Estimates, from a fitted model

Each compound, then its ML-estimated total thermal conductivity [W/(m K)]
ZrAsCo = 7.8
Ca2ScAsO6 = 4.29
Sn3P4Ni = 15.4
Sb6Se2O15 = 3.15
KZnBi = 2.11
Ge0.06Mn3Te6Si1.94 = 1.60
SbCoTi0.78Zr0.22 = 13.6
InYGeS4 = 1.01
TiSbPd = 3.09
Ca3Rb4O5 = 1.91
cubic CuGeSe2 (Fm-3m, No. 225) = 6.3
NiNb2C3 = 21.6
EuH10SO9 = 1.84
Ca4ErSc3O10 = 2.11
cubic BaBe13 (Fm-3c, No. 226) = 36.2
cubic Sn3Sb4Pt3 (I-43d, No. 220) = 3.78
In2TiCu3O8 = 2.85
cubic Cs0.1Na0.9OTe2 (Fm-3m, No. 225) = 1.03
Cu2TeS3 = 1.80
CuIr1.71Cr0.29S4 = 3.51
SrRuBi2 = 6.9
Zn0.73Mg0.27Se (P63mc) = 4.17
Fe5La3Te12 = 1.83
VIn2 = 3.37